Machine-learning estimates for known or invented materials (not simulated directly):

ML-DFT-r2SCAN run on CuAu2Co (R-3m), neutral Co monovacancy (V_Co), cobalt chemical potential at its upper limit finished: formation energy = 0.5 eV
ML-DFT-HSE06 run on Sb2Te3 (R-3m), N on the Te site (N_Te) (remark: further charges may be stable) finished: transition level above valence band (0/-1) = 0.0 eV
ML-DFT-r2SCAN run on TaTi2Ge2 (P4/mbm) finished: plasma frequency = 3.3 eV
ML-DFT-r2SCAN run on Nb (Im-3m), dilute Al solute finished: heat of solution from its element = -0.7 eV